The numbers that follow are not calculations or measurements: all are machine-learned estimates of what the specified method would give. Some random noise has been added.

The table lists the estimated r2SCAN segregation energy (best interface site versus semiconductor bulk, negative values favour pile-up) for interstitial Ta at the interface that Si3Ge (001) forms with Ta0.8B0.2O2.3 (remark: an idealized interface; a learned potential made the glass) as about -0.50 eV.
In this work, the segregation energy (final minus initial energy as the dopant leaves the semiconductor interior for the best interface site) for the Mo_i defect at the plane of contact between Mo3Ga (relaxed from COD 4003990) and Si (110) (remark: an idealized interface) at the estimated r2SCAN level is about -2.91 eV.
In this work, the dopant segregation energy (best interface site relative to the semiconductor interior, negative if the interface is preferred) for Co at an interstitial site at an interface site in the CoSi2/Ge (110) stack (remark: an idealized interface) at the estimated r2SCAN level is -2.7 eV.
Going by estimated r2SCAN, the dopant segregation energy (best interface site relative to the semiconductor interior, negative if the interface is preferred) for Li at an interstitial site in the interfacial region of Rh2Ge (Co2Si type)/Si (001) (remark: an idealized interface) should be -0.91 eV.
If estimated r2SCAN is used for S substituting for Si at the interface between Ir (fcc) and Si (110) (remark: an idealized interface), the resulting solute segregation energy (energy with the dopant at its preferred interface site less that with it in the semiconductor) is -2.0 eV.
With exchange and correlation described by estimated r2SCAN, the segregation energy for a single Te atom replacing Si at the interface between Ca and SiGe (001) (remark: an idealized interface) is -3.1 eV.
Next is Fe at an interstitial site at the plane of contact between Mo3Si and Ge (111) (remark: an idealized interface), where estimated r2SCAN puts the energy of segregation (dopant at the optimal interface site minus dopant in the semiconductor) at -3.6 eV.
Estimated r2SCAN puts the interface segregation energy (lowest-energy interface site minus semiconductor bulk site) for the Ti interstitial in the interfacial region of VRh/Si (001) (remark: an idealized interface) at -1.93 eV.
Within the estimated r2SCAN approximation, the bulk-to-interface segregation energy for Se substituting for Si at the junction of SrSi and Si (110) (remark: an idealized interface) takes the value -2.86 eV.
Estimated r2SCAN predicts the segregation energy (dopant energy at the best interface site minus that inside the semiconductor) for a single Pt interstitial at the interface that Si (110) forms with ScGe (remark: an idealized interface) to be -2.1 eV.
System: the Zn-on-Si substitution at the boundary between Si (111) and a film of Re (remark: an idealized interface); functional: estimated r2SCAN; minimum segregation energy (interface minus semiconductor interior, at the most favourable site): -1.8 eV.
At the estimated r2SCAN level, the segregation energy (energy change on moving the dopant from inside the semiconductor to its most stable interface site) for a single Se atom replacing Si at the interface of Nb3Sn on Si (110) (remark: an idealized interface) is -1.78 eV.
The dopant segregation energy (positive if the dopant prefers the semiconductor interior to every interface site) obtained with estimated r2SCAN for substitutional Mg on the Si site sitting between the ZrOs film and the Si (001) surface (remark: an idealized interface) is about -2.7 eV.
Estimated r2SCAN puts the segregation energy (minimum dopant energy over interface sites minus its energy within the semiconductor) for Al0.6Nd0.4O1.5 on Si (001) with In at a site normally held by Si at the interface (remark: an idealized interface; a learned potential made the glass) at -0.1 eV.
The estimated r2SCAN functional places the segregation energy (final minus initial energy as the dopant leaves the semiconductor interior for the best interface site) for P occupying one Si site in the interfacial region of Mo2C (ζ-Fe2N type)/SiGe (001) (remark: an idealized interface) at about -1.1 eV.
With exchange and correlation described by estimated r2SCAN, the segregation energy (energy change on moving the dopant from inside the semiconductor to its most stable interface site) for an extra Sc atom between lattice sites at the interface of SiGe (001) with an overlayer of Hf5Ga3 (remark: an idealized interface) is -2.67 eV.
The interface segregation energy (lowest-energy interface site minus semiconductor bulk site) that estimated r2SCAN assigns to an interstitial Li atom at the interface that Ge (001) forms with SiO2 (remark: an idealized interface; a learned potential made the glass) is -3.0 eV.
With the estimated r2SCAN functional, the interfacial segregation energy (energy at the preferred interface site, taking the semiconductor interior as zero) for one Au atom in an interstitial position where Nb3Rh meets Si (110) (remark: an idealized interface) works out to about -2.1 eV.
